arsenic (P63/mmc), V as a dilute alloying solute; ML-r2SCAN; solution energy E_sol (elemental solute reference): 0.29 eV
tin (I41/amd), Rh as a dilute alloying solute; ML-r2SCAN; solution energy E_sol (elemental solute reference): -0.41 eV